Formula  Space group  Theory  Estimated smallest direct gap [eV]
Ca8Sn9Pd3O32  R-3m, #166  ML-r2SCAN meta-GGA  2.30
LiMg2InS4  I-42m, #121  ML-r2SCAN+rVV10  3.29